These calculated values have been blurred a little, so none is exact

approximate hybrid DFT (HSE06) run on zincblende GaAs, Ga on the As site next to O at the As position finished: E_bind (neutral pair from neutral constituents, energy released on pairing) = 1.73 eV
approximate hybrid DFT (HSE06) run on α-Al2O3 in #167, Mg at the Al position next to N at the O position (remark: Mg_Al–N_O(-2) is lower with its parts further apart) finished: (-1/-2) charge transition level above the VBM = 3.44 eV
approximate hybrid DFT (HSE06) run on m-HfO2, W at the Hf position next to an O vacancy finished: (+4/+3) charge transition level above the VBM = 2.22 eV
approximate DFT (r2SCAN) run on monoclinic ZrO2 in #14, vacancy-assisted diffusion of substitutional Sr on Zr sites, monoclinic, net charge -6 (remark: The guest and the vacancy have formal charges of one sign, so they may repel, and be kept together only by the definition) finished: migration energy along [0 1 0] = 2.46 eV